Machine-learning estimates, not calculations

P63/mmc Cd(0001) on Fd-3m LaRh2(111) was studied in surrogate r²SCAN+rVV10, where its work of interfacial separation equals 2.26 J/m².
Pnma NiSi(001) on Cmc21 Si2N2O(110) was studied in surrogate r²SCAN+rVV10 (remark: this method failed a lab check: work of separation), where its work of interfacial separation equals 2.32 J/m².
a hexagonal WC (10-10)/WC-type MoP (0001) junction was studied in surrogate r²SCAN+rVV10, where its work of interfacial separation equals 5.92 J/m².
Within surrogate r²SCAN+rVV10, a hexagonal TaSi2 (10-10)/tetragonal NbP (001) junction is found to have a work of interfacial separation of 4.21 J/m².
Within surrogate r²SCAN+rVV10, a tetragonal TiAlN2 (001) [rock salt (100)]/cubic Si (100) junction (remark: this method failed a lab check: work of separation) is found to have a work of interfacial separation of 2.12 J/m².
Within surrogate r²SCAN+rVV10, a hexagonal NbSi2 (0001)/orthorhombic MoP2 (010) junction is found to have a work of interfacial separation of 2.05 J/m².
Within surrogate r²SCAN+rVV10, a trigonal Ni2In3 (0001)/hexagonal CdSe (0001)A junction (remark: this method failed a lab check: work of separation) is found to have a work of interfacial separation of 1.55 J/m².
Within surrogate r²SCAN+rVV10, a rhombohedral YOF (0001)/cubic Na2S (110) junction is found to have a work of interfacial separation of 0.42 J/m².
Within surrogate r²SCAN+rVV10, a bcc Ta (110)/cubic ZrB12 (110) junction is found to have a work of interfacial separation of 5.51 J/m².
Fm-3m Al(100) on I4/mmm Sr2ZnN2(001) was studied in surrogate r²SCAN+rVV10 (remark: this method failed a lab check: work of separation), where its work of interfacial separation equals 1.66 J/m².
a cubic Laves phase PrPt2 (100)/fcc Cu (110) junction was studied in surrogate r²SCAN+rVV10, where its work of interfacial separation equals 3.04 J/m².
a rhombohedral NaTmS2 (10-14)/cubic Li2Te (110) junction was studied in surrogate r²SCAN+rVV10, where its work of interfacial separation equals 0.48 J/m².